Predictions of a model fitted to DFT for real and hypothetical materials (not calculations)

Calculations on TlNbO₄ in P2₁2₁2, #18 with ML-r²SCAN yield an electronic dielectric constant of 6.19.
With ML-r²SCAN, we obtain for holmium on a 6H-SiC(0001̄) substrate an interface energy per unit area of 0.82 J/m2.
Calculations on a-La₀.₃₅Ge₀.₃₃Ti₀.₃₂O₁.₈₂₅ with ML-r2SCAN+rVV10 (remark: a learned potential made the glass) yield a mass per unit volume of 5.00 g/cm³.
Calculations on RuVO4 in Cmcm with ML-r²SCAN yield an ε_elec from r2SCAN of 9.3.
Calculations on CsAlHNb₃O₁₀ in C2, #5 with ML-r²SCAN yield an effective mass (holes) of 5.7 mₑ.
Calculations on a manganese-on-selenium antisite in Zn₂MnSe₃ in Cc, #9 (under the most favorable growth conditions for the defect) with ML-r2SCAN+rVV10 with HSE06 band edges (remark: further charges may be stable) yield a midgap formation energy of 2.81 eV.
Calculations on a (001)-oriented surface of BaCaY₂O₅ in P2₁, #4 with ML-r²SCAN yield an IP of 3.77 eV.
With ML-r²SCAN, we obtain for Be and Ca on each other's sites in CaBeSi₂C₃ in P6₃/mmc, #194 (charge: 0) a site-exchange energy for two neighboring atoms of 5.00 eV.
With an ML model of the study of adsorption in HSE06 (starting from r2SCAN's structures), we obtain for a (101)-oriented surface of CaCu₅Mn in Pnma, #62 a HCOO adsorption energy (HSE06) of -2.91 eV.
With ML-r2SCAN+rVV10, we obtain for a (201)-oriented surface of KCoCrSe₃ in P2₁/m, #11 an IP of 4.29 eV.
With ML-r²SCAN, we obtain for Ba and Ti on each other's sites in Ba₃Ti₂O₇ in Fmm2, #42 (charge: 0) a site-exchange energy for two neighboring atoms of 5.36 eV.
Calculations on CuW₂O₇ in C2/m, #12 with ML-r2SCAN+U+rVV10 yield an enthalpy of formation of -1.85 eV atom⁻¹.
Calculations on a (100)-oriented surface of Sr₆Ga₇O₁₆ in I4̄3d, #220 with an ML model of the study of adsorption in HSE06 (starting from r2SCAN's structures) yield a CO adsorption energy (HSE06) of -0.76 eV.
Calculations on amorphous Nb53Ni47 oxide with ML-r2SCAN with HSE06's shift (remark: a learned potential made the glass; this method failed a lab check) yield an estimated Tauc bandgap Eg of 4.06 eV.
Calculations on Ag₂CoSi in Fm3̄m, #225 with ML-r2SCAN, quasi-harmonic to first order yield a r²SCAN orientation-averaged coefficient of linear thermal expansion at 300 K of 19.9 ×10⁻⁶ K⁻¹.
With ML-r2SCAN+D3, we obtain for a-Ge₀.₁Sb₀.₂₃Te₀.₆₇ (remark: a learned potential made the glass) a ΔE_form of 0.03 eV atom⁻¹.